ML estimates for known or invented materials (not first-principles results).

| Formula | Space group | Case | Theory | Remark | Result |
|---|---|---|---|---|---|
| Y2NbIn4Co4Si12 | R-3m | - | ML-r2SCAN meta-GGA | - | total density of states (TDOS) at E_F 0.288 per eV per atom |
| Ti3C2P | P63/mmc | - | ML-r2SCAN meta-GGA | - | σ_abs/V for a small spherical nanoparticle in water at λ = 700–1350 nm 5.27 μm²/μm³ |
| Fm-3m Au(110) on Fm-3m Li3Sb(100), fit 3 | - | - | ML-r²SCAN+rVV10 with HSE06 band edges | this method failed a lab check | hole injection barrier 0.08 eV |
| Y6Ti6Al6Zn3Ni16Pd3 | P4/mmm | - | ML-r2SCAN meta-GGA | - | σ_abs/V for a small spherical nanoparticle in water at λ = 700–1350 nm 6.03 μm²/μm³ |
| cubic NaF(100)/cubic InP(110) junction | - | - | ML-r²SCAN+rVV10 with HSE06 band edges | - | conduction band offset of NaF with respect to InP 3.02 eV |
| Ba2NiGe2O7 | P-421m | H_i, optimal growth conditions for forming the defect | ML-r²SCAN with HSE06 band edges | further charges may be stable | E_f(q = +1, E_F = E_VBM) -1.45 eV |
| YClBr4 | Cmcm | - | ML-r2SCAN meta-GGA | - | cell volume per atom 36.5 Å3/atom |
| K3Y(FeO3)2 | Pnnm | - | ML-r2SCAN meta-GGA | - | frequency of the strongest IR mode 498 cm⁻¹ |